Estimated by a model fitted to DFT

With ML-HSE06, we obtain for the Sn_C–Cl_i center in 4H-SiC a pairing energy (energy released on pairing) for EF = Ev + Eg/2 of 0.36 eV.
With ML-HSE06, we obtain for the Ag_W–La_W center in 2H-WSe2 a pairing energy (energy released on pairing) for neutral pair from neutral constituents of 1.11 eV.
With estimated HSE06, we obtain for the Cr_Si–Ni_i center in diamond cubic Si (Fd-3m) a pairing energy (energy released on pairing) for (Cr_Si–Ni_i)^{0} from Cr_Si^{0} + Ni_i^{0} of 0.21 eV.
Calculations on In on C's site next to O on C's site in C (Fd-3m) with surrogate HSE06 yield a pairing energy (energy released on pairing) for (In_C–O_C)^{-} from In_C^{-} + O_C^{0} of 4.27 eV.
With estimated HSE06, we obtain for Y on Hf's site next to interstitial Co in monoclinic HfO2 (P21/c) a pairing energy (energy released on pairing) for neutral pair from neutral constituents of 4.06 eV.
With surrogate HSE06, we obtain for the Nb_Si–Se_O center in α-quartz SiO2 a pairing energy (energy released on pairing) for p-type limit, EF = Ev of -0.21 eV.
With ML-estimated HSE06, we obtain for Mg on Ga's site next to a vacancy of N in wurtzite GaN (P63mc) a pairing energy (energy released on pairing) for (Mg_Ga–V_N)^{0} from Mg_Ga^{-} + V_N^{+} of 0.95 eV.
Calculations on the Al_Zn–F_i center in wurtzite ZnO with surrogate HSE06 yield a pairing energy (energy released on pairing) for (Al_Zn–F_i)^{+} from Al_Zn^{+} + F_i^{0} of 0.23 eV.
With ML-HSE06, we obtain for the La_Al–C_i center in wurtzite AlN (P63mc) a pairing energy (energy released on pairing) for (La_Al–C_i)^{2-} from La_Al^{0} + C_i^{2-} of 0.72 eV.
With surrogate HSE06, we obtain for the Cl_As–As_i center in ZB GaAs a pairing energy (energy released on pairing) for EF = Ev + Eg/2 of 1.39 eV.
Calculations on Li on Be's site next to Se on O's site in wurtzite BeO (P63mc) with ML-HSE06 yield a pairing energy (energy released on pairing) for p-type limit, EF = Ev of 2.51 eV.
Calculations on Br on O's site next to N on O's site in bixbyite In2O3 (Ia-3) with ML-predicted HSE06 yield a pairing energy (energy released on pairing) for (Br_O–N_O)^{4+} from Br_O^{+} + N_O^{3+} of -0.91 eV.